Estimated by a model fitted to DFT

At the ML-predicted r2SCAN+rVV10 level, C2/c SrAl4O7(100) on P63mc BeO(10-10) shows an interface separation energy of 1 J m⁻².